Values estimated by a neural network for materials that may not exist (not simulated directly).

When potassium phosphide (#194) is calculated with ML-HSE06, the high-frequency relative permittivity is 5.51.

When Fe5Al3 (I4/mcm) is calculated with ML-r2SCAN, the ρ(300 K) is 34.2 μΩ cm.

When potassium hexafluorotantalate (#132) is calculated with ML-HSE06, the high-frequency relative permittivity is 1.95.

We ran ML-r²SCAN+rVV10 on a-Ge21Sb21Te58 (remark: a learned potential made the glass) and found that its mass density ρm is 5.70 g cm⁻³.

When Na2BeGe5Te8S2 (#42) is calculated with ML-r2SCAN, the effective mass of holes is 0.94 m₀.

We ran an ML model of a dielectric-dependent hybrid + spin-orbit coupling on the junction between β-Al0.25In0.25Ga1.5O3 and β-Al1.25Ga0.75O3, strained to β-AlGaO3 (010) (remark: this method failed a lab check) and found that its valence band offset Ev(β-Al0.25In0.25Ga1.5O3) − Ev(β-Al1.25Ga0.75O3) is 0.14 eV.

When Se_{Al} in AlGaAsSe4 (#12) is calculated with ML-HSE06 (remark: further charges may be stable), the (+/0) charge transition level above the VBM is 0.43 eV.

We ran ML-r2SCAN on Al3Co on top of a-ZrO2 (remark: a learned potential made the glass) and found that its unrelaxed interfacial separation energy per unit area is 1.88 J/m2.

When Al on Zn's site in AgZn2AlSe4 (I-42m) is calculated with ML-HSE06 (remark: further charges may be stable), the (+/0) charge transition level above the VBM is 2.28 eV.

When MgTiIr4Zn2(201) surface (#123) is calculated with ML-r2SCAN, the E_vac − EF is 4.43 eV.

We ran ML-r²SCAN+rVV10 on F-43m ZnTe(110) on P42/mnm SnO2(101) (remark: this method failed a lab check) and found that its interface separation energy is 0.74 J/m2.

We ran ML-r2SCAN on Sr2Ag3InGe4 (P-4m2) and found that its predicted band gap is 0.00 eV.